BaSi6O8 (space group P2_1, monoclinic)
functional: ML-DFT-r2SCAN
electron effective mass including polaronic renormalisation: 2.87 mₑ